Rough figures, taken from calculations and perturbed at random

alpha-quartz GeO2, Hf_Ge-Hf_Ge pair | approximate HSE06 | ε(+1/0) measured down from the conduction band edge: 4.75 eV
wurtzite AlN, complex of Hf substituting for Al and Hf substituting for Al | approximate HSE06 | energy gain upon Hf_Al(-1) + Hf_Al(-1) → Hf_Al–Hf_Al(-2): 2.06 eV
α-Al2O3, La_Al-Zn_Al pair | approximate HSE06 | E(+1/0) − E_VBM: 1.23 eV
HfZrO4 (Pc), La-on-Hf substitution paired with a single H interstitial at nearest-neighbour distance, an ordered alloy | approximate HSE06 | CBM-referenced depth of ε(0/-2): 1.64 eV
wurtzite GaN (P63mc), nearest-neighbor pair of a fluorine interstitial and interstitial fluorine | approximate HSE06 (remark: the host may rearrange around F_i–F_i(+2); a lower state of F_i–F_i(+2) may be missing; F_i can rearrange into a lower defect) | binding energy (positive if they attract) (F_i(+1) + F_i(+1) → F_i–F_i(+2)): 4.18 eV
monoclinic ZrO2, complex of Sc at a site normally held by Zr and a single Si atom replacing Zr at nearest-neighbour separation | approximate HSE06 (remark: some electrons of Sc_Zr–Si_Zr(-2) may be the host's own; some electrons of Sc_Zr–Si_Zr(-3) may be the host's own) | thermodynamic charge transition level (-2/-3) from the valence band: 5.3 eV
zinc-blende GaSb, gallium at an antimony site paired with zinc replacing a gallium atom | approximate HSE06 (remark: Ga_Sb(0) may not be converged) | binding energy (positive if they attract) (Ga_Sb(0) + Zn_Ga(-1) → Ga_Sb–Zn_Ga(-1)): 0.21 eV
HfO2 (Pca21), complex of the Ti_Hf substitutional defect and Al on the Hf sublattice at nearest-neighbour separation | approximate HSE06 | binding energy (positive if they attract) (Fermi level at mid-gap): 0.22 eV
silicon, Te on Si's site | approximate HSE06 | position of the +2/+1 level above the VBM: 1.1 eV
β-Si3N4, Si vacancy | approximate HSE06 (remark: v_Si can rearrange into a lower defect) | -1/-2 charge-state transition energy above the VBM: 1.81 eV
cubic AlAs, Al vacancy | approximate HSE06 (remark: v_Al can rearrange into a lower defect) | ε(-1/-2) above the valence band maximum: 0.73 eV
diamond, O substituting for C adjacent to substitutional O on the C site | approximate HSE06 | energy released by the reaction O_C(-1) + O_C(0) → O_C–O_C(-1): 4.94 eV